Calculated results with some random noise added

approximate hybrid DFT (HSE06) run on MgO (Fm-3m), Ti on Mg's site next to a vacancy of O (remark: Ti_Mg–v_O(+4) may not be converged) finished: (4+/3+) CTL above the VBM = 1.87 eV
approximate hybrid DFT (HSE06) run on monoclinic hafnia (P2_1/c, monoclinic), (Ca_Hf–Mg_Hf) defect complex (remark: the host may rearrange around Ca_Hf–Mg_Hf(0); the host may rearrange around Ca_Hf–Mg_Hf(-2)) finished: (0/2-) CTL above the VBM = 1.15 eV
approximate hybrid DFT (HSE06) run on 4H-silicon carbide, vanadium replacing silicon paired with a carbon self-interstitial finished: (0/-) CTL above the VBM = 2.43 eV
approximate hybrid DFT (HSE06) run on cubic diamond (carbon), (P_C–Si_C) defect complex finished: (+/-) CTL above the VBM = 4.63 eV
approximate hybrid DFT (HSE06) run on alpha-quartz SiO2 (P3221), Ga on Si's site next to N on O's site finished: (+/0) CTL above the VBM = 1.33 eV